These calculated values have been blurred a little, so none is exact

Within approximate hybrid DFT (HSE06), Mg on Hf's site next to interstitial F in monoclinic HfO2 (P21/c) (remark: Mg_Hf–F_i can rearrange into a lower defect; F_i can rearrange into a lower defect) is found to have a binding energy E$_{b}$ for (Mg$_\text{Hf}$–F$_\text{i}$)$^{3-}$ from Mg$_\text{Hf}^{2-}$ + F$_\text{i}^{-}$ (energy cost of separating the pair) of 0.03 eV.